Approximate values from a learned model for materials that may not exist:

Calculations on AlGaN₂(101̄0) covered by PdCu with ML-r2SCAN with HSE06 band edges (remark: this method failed a lab check) yield an electron barrier of 2.3 eV. Calculations on NiSb2 on diamond(001) with ML-r2SCAN with HSE06 band edges (remark: this method failed a lab check) yield an electron barrier of 4.4 eV. Calculations on AlAs(001) covered by Nb₅Sb₄ with ML-r2SCAN with HSE06 band edges (remark: this method failed a lab check) yield an electron barrier of 0.9 eV. With ML-r2SCAN with HSE06 band edges, we obtain for diamond(100) covered by NbSi₂ (remark: this method failed a lab check) an electron barrier of 4.2 eV. With ML-r2SCAN with HSE06 band edges, we obtain for AlN(101̄0) covered by ScP (remark: this method failed a lab check) an electron barrier of 2.6 eV. With ML-r2SCAN with HSE06 band edges, we obtain for α-Ga₂O₃(0001) covered by TiRu (remark: this method failed a lab check) an electron barrier of 0.2 eV. Calculations on O-terminated diamond(110) covered by Hf₂Ni with ML-r2SCAN with HSE06 band edges (remark: this method failed a lab check) yield an electron barrier of 3.0 eV. With ML-r2SCAN with HSE06 band edges, we obtain for ZnO(0001) covered by RuAl (remark: this method failed a lab check) an electron barrier of -0.6 eV. With ML-r2SCAN with HSE06 band edges, we obtain for VIr3 on BP(001) (remark: this method failed a lab check) an electron barrier of 1.3 eV. With ML-r2SCAN with HSE06 band edges, we obtain for AgZn on AlGaN2(000-1) (remark: this method failed a lab check) an electron barrier of 2.7 eV. With ML-r2SCAN with HSE06 band edges, we obtain for 6H-SiC(0001̄) covered by HfW₂ (remark: this method failed a lab check) an electron barrier of 1.3 eV. Calculations on AlGaN₂(0001) covered by TaPd₂ with ML-r2SCAN with HSE06 band edges (remark: this method failed a lab check) yield an electron barrier of 1.4 eV. Calculations on GaAs(110) covered by Hf₂Si with ML-r2SCAN with HSE06 band edges (remark: this method failed a lab check) yield an electron barrier of 0.5 eV. Calculations on AlGaN₂(0001̄) covered by VSi₂ with ML-r2SCAN with HSE06 band edges (remark: this method failed a lab check) yield an electron barrier of 0.8 eV. Calculations on Si(111) covered by Ti₃Sb with ML-r2SCAN with HSE06 band edges (remark: this method failed a lab check) yield an electron barrier of 0.3 eV. Calculations on Si(100) covered by Fe₅Si₃, with Te segregation with ML-r2SCAN with HSE06 band edges (remark: this method failed a lab check) yield an electron barrier of 0.4 eV. With ML-r2SCAN with HSE06 band edges, we obtain for TiPdGe on 6H-SiC(0001) (remark: this method failed a lab check) an electron barrier of 0.8 eV. Calculations on diamond(111) covered by GdB₆ with ML-r2SCAN with HSE06 band edges (remark: this method failed a lab check; 4f levels left out) yield an electron barrier of 4.4 eV. Calculations on O-terminated diamond(100) covered by V₃Sb with ML-r2SCAN with HSE06 band edges (remark: this method failed a lab check) yield an electron barrier of 2.8 eV. With ML-r2SCAN with HSE06 band edges, we obtain for H-terminated diamond(100) covered by TiRe (remark: this method failed a lab check) an electron barrier of 4.7 eV. With ML-r2SCAN with HSE06 band edges, we obtain for ScPd on F-terminated diamond(110) (remark: this method failed a lab check) an electron barrier of 0.8 eV. With ML-r2SCAN with HSE06 band edges, we obtain for SiGe(100) covered by Pt₃Zn (remark: this method failed a lab check) an electron barrier of 0.8 eV. With ML-r2SCAN with HSE06 band edges, we obtain for O-terminated diamond(111) covered by W₂B (remark: this method failed a lab check) an electron barrier of 3.0 eV. With ML-r2SCAN with HSE06 band edges, we obtain for GaAs(100) covered by VIr (remark: this method failed a lab check) an electron barrier of 0.6 eV.